O<sub>7</sub>Rb<sub>2</sub>Sc<sub>4</sub> in P-31m by ML-DFT-r2SCAN -> static ε<sub>r</sub> 15.5
BeSn(PO4)2 in P1 by ML-DFT-r2SCAN -> static ε<sub>r</sub> 6.6
EuReO5 in C2221 by ML-PBE0 -> static ε<sub>r</sub> 9.1
CNa<sub>2</sub>O<sub>2</sub>Sc<sub>2</sub> in R-3m by ML-DFT-PBEsol -> static ε<sub>r</sub> 32.3
Li2EuZrO4 in C2/m by ML-PBEsol+U -> static ε<sub>r</sub> 21.5
As<sub>27</sub>BiGa<sub>26</sub> in F-43m by ML-r²SCANh -> static ε<sub>r</sub> 14.2
CrF<sub>6</sub>Zn in P2/c by ML-r²SCAN+U and HSE06 -> static ε<sub>r</sub> 8.0
Mg7BeP4N12 in Cmc21 by ML-DFT-r2SCAN -> static ε<sub>r</sub> 9.4
Al<sub>8</sub>O<sub>17</sub>Rh<sub>2</sub>Si in P6<sub>3</sub>mc by ML-DFT-r2SCAN -> static ε<sub>r</sub> 8.5
Ag<sub>3</sub>Er<sub>3</sub>Mo<sub>2</sub>O<sub>24</sub>W<sub>4</sub> in P2/c by ML-DFT-r2SCAN -> static ε<sub>r</sub> 14.2
Fe<sub>2</sub>Na<sub>3</sub>O<sub>12</sub>SrV<sub>3</sub> in C2/c by ML-r²SCAN+U, with HSE06's ε∞ -> static ε<sub>r</sub> 11.6
Cs<sub>4</sub>O<sub>9</sub>Yb<sub>2</sub> in P-3c1 by ML-r²SCAN+U and HSE06 -> static ε<sub>r</sub> 9.7
F<sub>17</sub>In<sub>2</sub>SnTl<sub>6</sub> in P2<sub>1</sub> by ML-DFT-r2SCAN -> static ε<sub>r</sub> 17.7
ZrZn2CdBi4S8O35 in P-1 by ML-r²SCAN and HSE06 -> static ε<sub>r</sub> 16.6
BrCaMnO<sub>2</sub> in C2/m by ML-r²SCAN and HSE06 -> static ε<sub>r</sub> 9.7
Br<sub>12</sub>La<sub>3</sub>Tb in P6<sub>3</sub>/m by ML-r²SCAN+U and HSE06 -> static ε<sub>r</sub> 10.3
Ba<sub>3</sub>Cu<sub>6</sub>S<sub>4</sub>Se<sub>2</sub> in Cc by ML-HSEsol -> static ε<sub>r</sub> 14.5
Ga<sub>6</sub>O<sub>29</sub>Si<sub>10</sub> in P-1 by ML-DFT-r2SCAN -> static ε<sub>r</sub> 5.76
B<sub>5</sub>H<sub>2</sub>Na<sub>3</sub>O<sub>10</sub> in Fdd2 by ML-r²SCANh -> static ε<sub>r</sub> 5.44
AsCdCs<sub>4</sub>HgP in R3m by ML-DFT-r2SCAN -> static ε<sub>r</sub> 10.8
Tl<sub>2</sub>Co(H<sub>2</sub>P<sub>2</sub>O<sub>7</sub>)<sub>2</sub>·2H<sub>2</sub>O in P-1 by ML-r²SCAN+U+rVV10 and HSE06 -> static ε<sub>r</sub> 7.5
F<sub>7</sub>In<sub>3</sub>Se in P3m1 by ML-r²SCAN+rVV10 and HSE06 -> static ε<sub>r</sub> 7.8
Ce2W3O12 in C2/c by ML-DFT-r2SCAN -> static ε<sub>r</sub> 12.1
magnesium disulfate in P3m1 by ML-DFT-r2SCAN -> static ε<sub>r</sub> 4.34
AlSiGeN in P3m1 by ML-DFT-r2SCAN -> static ε<sub>r</sub> 12.1
arsenenic acid in P-1 by ML-DFT-r2SCAN -> static ε<sub>r</sub> 6.6
ZnFeRhO4 in Imma by ML-r²SCAN+U and HSE06 -> static ε<sub>r</sub> 12.2
Cr4MnOS6 in P63mc by ML-r²SCAN and HSE06 -> static ε<sub>r</sub> 12.5
Ba<sub>2</sub>CaOSb<sub>2</sub>Zn in Immm by ML-r²SCAN and r²SCAN+rVV10 -> static ε<sub>r</sub> 19.5
GaO<sub>6</sub>Y<sub>3</sub> in Cmc2<sub>1</sub> by ML-r²SCAN0 -> static ε<sub>r</sub> 12.5
NaCaSbTi3O3F12 in Cc by ML-r²SCANh -> static ε<sub>r</sub> 14.0
Ge<sub>2</sub>Se<sub>12</sub>Si<sub>2</sub>TiZr in P-1 by ML-DFT-r2SCAN -> static ε<sub>r</sub> 12.1